Estimates from a network trained on simulations for materials that may not exist:

Formula	Space group	Theory	Result
Al9Ni2Y	I41/amd	ML-r2SCAN meta-GGA	reflectance (λ = 550 nm) 65.6 %
IrAg6Cu6Ba6	P1	ML-r2SCAN meta-GGA	lowest plasma frequency ω_p 1.93 eV
TaCoAs	Pnma	ML-r2SCAN meta-GGA	maximum Drude plasma frequency 2.80 eV
CaBa2O3	P-3m1	ML-r2SCAN meta-GGA	stabilisation energy of the hole polaron 255 meV